Calculated results with some random noise added

The complex formed by La at the Al position and Y at the Al position (La_Al–Y_Al) in sapphire (Al₂O₃) was studied in approximate hybrid DFT (HSE06), where its association energy (positive = bound) for (La_Al–Y_Al)[0] from La_Al[0] + Y_Al[0] equals 0.32 eV.
Within approximate hybrid DFT (HSE06), the complex formed by Fe at the Ga position and Si at the Ga position (Fe_Ga–Si_Ga) in hexagonal GaN is found to have an association energy (positive = bound) for neutral pair from neutral constituents of 1.3 eV.